All results below come from a machine-learned surrogate that estimates what the named method would give; none is a calculation or measurement. Some random noise has been added.

Evaluating the relaxed interfacial work of separation for Mo-terminated Mo$_{3}$Si(110) coated with TiN(001), with 4.0 atoms/nm² of Cl at the boundary (remark: this method has passed no lab check, and failed one on pairs that react) with ML-estimated r²SCAN+rVV10 gives about 0.5 J/m2.
We consider MgF$_{2}$(101) covered first with Cl at a dose of 1.3e15 cm^-2 and then with Nb(110) (remark: this method failed a lab check: a work of adhesion's change between two substrates), for which the ML-estimated r²SCAN+rVV10 work of adhesion (energy per area to part the interface into relaxed surfaces, leaving the impurity where the energy is lower) is 0.58 J/m2.
The ML-estimated r²SCAN number for the segregation energy (negative when the best interface site is more stable than a site inside the semiconductor) of an interstitial Pd atom at the interface that SiGe$_{3}$(001) forms with amorphous SiO$_{2}$ (remark: an idealized interface; a learned potential made the glass) is -1.02 eV.
ML-estimated HSE06 predicts the E_bind for neutral defects (positive = bound) for Sb on Sn's site next to interstitial Ti in alpha-SnO (P4/nmm) to be 1.64 eV.
For the oxygen-tantalum pair (O_Ge–Ta_Ge) in Ge, the ML-estimated HSE06 binding energy (positive if they attract) (between neutral defects) is 3.0 eV.
Modelling In on a host lattice site where VIr meets Si(111) (remark: an idealized interface) with ML-estimated r²SCAN, one finds that the segregation energy (final minus initial energy as the dopant leaves the semiconductor interior for the best interface site) is -1.2 eV.
Note that the ML-estimated r²SCAN minimum segregation energy (interface minus semiconductor interior, at the most favourable site) for P on the Si sublattice sitting between the K film and the Si(111) surface (remark: an idealized interface) is -1.86 eV.
For the relaxed separation work for an interface holding 6.9 atoms of H per square nanometre between Cr(110) and N-terminated Ti$_{3}$AlN(001) (remark: this method has passed no lab check, and failed one on pairs that react), the ML-estimated r²SCAN+rVV10 value is 2.6 J/m2.
